These calculated values have been blurred a little, so none is exact

polar orthorhombic HfO2, hafnium-vacancy-assisted migration of hafnium-site strontium, -6 charge state by approximate HSE06 -> Em along [0 0 1] 2.73 eV
rutile TiO2, defect pair of aluminum on the titanium site and niobium on the titanium site by approximate HSE06 (remark: sensitive to the host's soft mode) -> association energy for neutral defects (energy released on pairing) 2.88 eV
diamond-cubic Ge in Fd-3m, B on Ge's site next to N on Ge's site by approximate HSE06 -> association energy for B_Ge (q = -1) + N_Ge (q = 0) -> (B_Ge–N_Ge) (q = -1) (energy released on pairing) -0.08 eV
4H-SiC, silicon-vacancy-assisted migration of silicon-site antimony, -2 charge state, unpaired electrons: 1 by approximate r2SCAN -> barrier to migration along, but not necessarily only along, [1 2 0] 3.02 eV
beta-Ga2O3 in C2/m, In on Ga's site next to a vacancy of O by approximate HSE06 -> association energy for In_Ga (q = 0) + V_O (q = 0) -> (In_Ga–V_O) (q = 0) (energy released on pairing) 0.17 eV
zinc-blende InP in F-43m, Be on In's site next to Zn on In's site by approximate HSE06 (remark: the host may rearrange around Be_In–Zn_In(0)) -> (0/-2) charge transition level below the CBM 0.97 eV
C in Fd-3m, cubic, defect pair of a substitutional sulfur impurity and a substitutional sulfur impurity by approximate HSE06 -> (+1/0) charge transition level above the VBM 3.37 eV
ZnGaInO4 in P2/m, monoclinic, defect pair of magnesium on the zinc site and a zinc-site vacancy, modeled as an ordered alloy by approximate HSE06 (remark: the host may rearrange around Mg_Zn–v_Zn(+1); a lower state of Mg_Zn–v_Zn(+1) may be missing; the host may rearrange around v_Zn(+1); a lower state of v_Zn(+1) may be missing) -> association energy for Fermi level at the valence band maximum (energy released on pairing) 0.11 eV